Calculated results with some random noise added

At the approximate HSE06 level, Ti on Hf's site next to a vacancy of O in monoclinic HfO2 shows a fixed-charge binding energy (q = 0) of 0.43 eV.
According to approximate HSE06, F on N's site next to Sc on Ga's site in wurtzite GaN has a binding energy (positive if they attract) (F_N(+2) + Sc_Ga(0) → F_N–Sc_Ga(+2)) of 0.13 eV.